Estimates, from a fitted model

Columns: ML-estimated lattice thermal conductivity [W m⁻¹ K⁻¹]; ML-estimated melting point [K]; ML-estimated highest phonon frequency [meV]
NdNi0.612Ag0.108Bi2.14: 1.1 1301 21.8
Ba<sub>2</sub>HoZn<sub>4</sub>P<sub>5</sub>: 2.4 1678 40.3
EuCuSi: 5.7 1360 35.8
Cu<sub>0.01</sub>Bi<sub>1.84</sub>Al<sub>0.16</sub>Te<sub>2</sub>Se: 0.62 866 25.6
Cu0.005Na0.005Y2S3: 2.8 1879 42.5
MgZn<sub>2</sub>Sb<sub>2</sub>: 1.5 1052 26.4
ZrMoP: 13 2476 49.4
Ca6Zn3In2As8: 1.6 1543 31.4
Sc<sub>5</sub>(SiAs)<sub>2</sub>: 5.4 1998 46.6
CsInPt<sub>4</sub>: 1.8 1491 27.0
GaAlNi2: 7.3 1632 37.4
Ce0.728Nd0.182Fe4Sb11.97: 1.3 1214 31.9
F-43m TaBSn: 12 1948 76.8
Ba<sub>0.92</sub>Fe<sub>4</sub>Sb<sub>12</sub>P<sub>0.04</sub>: 1.9 1158 31.6
Fm-3m VMn<sub>2</sub>Sn: 6.9 1472 33.3
LiGdBi2: 1.8 1214 28.6
CePdFe<sub>2</sub>: 3.8 1282 30.5
Sr<sub>2</sub>MnAs<sub>2</sub>: 2.1 1603 30.3
GeScSe<sub>3</sub>: 2.9 1266 44.2
Ba3AlSb3: 0.9 1413 32.3
GaSnSe3: 1.6 953 36.2
half-Heusler ZrSnPt: 11 2015 24.5
Ho<sub>26</sub>Co<sub>8</sub>In<sub>9</sub>: 2.4 1191 23.6
Na3PSe3: 0.72 840 47.2
TaCuTe₂: 2.1 1356 27.5
Ga0.81In1.19Se3: 1.8 1140 34.1
LuPdP: 4.8 1896 36.7
F-43m GeTeS: 2.3 818 46.8
Zr<sub>3</sub>Sc<sub>4</sub>Bi<sub>4</sub>: 5.8 1860 28.1
Ta0.81Co0.7Fe0.3Sb: 2.8 1545 37.7
CoSi<sub>0.98</sub>Ge<sub>0.02</sub>: 9 1652 53.9